At the ML-r²SCAN+rVV10 level, KUTaS6 (R3m) shows a SOC-corrected formation energy of -1.32 eV/atom.
At the ML-r²SCAN+U and HSE06 level, CrNbF6 (P-1) shows a total IR intensity of 2961 km/mol.
According to ML-r²SCAN+rVV10 shifted to the HSE06 gap, CsZn2SbSe2S3 (P21) has a refractive-index anisotropy at 589 nm of 0.212.
At the ML-r²SCAN level, Ga4Ni3PtRh6Au6 (C2/c) shows a ħω of the lowest plasmon of 18.6 eV.
According to ML-r²SCAN+U+rVV10, Ge6MoCl3O10 (P-3) has an estimated ∂Eg/∂(ln V) of 0.43 eV.
At the ML-r²SCAN+rVV10 level, AuPo2I (Pmma) shows a Debye temperature θD of 120 K.
According to ML-HSE06+SOC, the InAlAs (In content 12.5%)/In0.125Ga0.875As0.5Sb0.5 heterojunction grown on GaAs(001) has an estimated bandgap of the second layer of 0.68 eV.
According to ML-r²SCAN, EuPd2 (C2/m) has an average interband ε₂ between 800 and 2500 nm of 29.0.
At the ML-r²SCAN level, LaTa7Nb4Co6P2 (P42/mnm) shows a CIELAB lightness L* of 79.2.
According to ML-r²SCAN, Er6SeS2O6 (P21212) has a bulk modulus of elasticity of 108 GPa.
At the ML-r²SCAN level, TlSmV2S6 (P21) shows a Frohlich constant for electrons of 2.94.
At the ML-r²SCAN level, ordered CuIn0.8Ga0.2 (P4/nmm) shows an imaginary part of the interband dielectric function at 1 eV of 26.9.